- Pb2Mn2Nb2O9 [P-3c1], (01-12) surface: an ML model of the study of adsorption in HSE06 (starting from r²SCAN's structures) OH adsorption energy (HSE06) 0.39 eV
- V5Co3 [P4/mmm, #123]: ML-r2SCAN meta-GGA enthalpy of formation -0.12 eV atom⁻¹